Pd$_{5}$Sr$_{15}$O$_{24}$ in C2 was studied in ML-HSE06, where its estimated band gap equals 2.78 eV.
Within ML-r²SCAN, Pt$_{6}$NbMn in P4/mmm is found to have a formation energy of -0.65 eV per atom.
SrBa$_{2}$H$_{6}$ in C2/c was studied in ML-r²SCAN, where its shear modulus equals 20.0 GPa.
Cs2CdSiO4 in Cmc21 was studied in ML-r²SCAN, where its mean electron effective mass equals 0.45 electron masses.